ML-r2SCAN+rVV10 with HSE06 band edges predicts that TiC(100) [Fm3̄m] on a BaSe(100) [Fm3̄m] substrate (remark: this method failed a lab check) has an electron barrier of 1.5 eV.
ML-r2SCAN+rVV10 with HSE06 band edges predicts that NdZn(110) [Pm3̄m] on an As₂Te₃(100) [C2/m] substrate (remark: this method failed a lab check; 4f levels left out) has an electron barrier of 0.2 eV.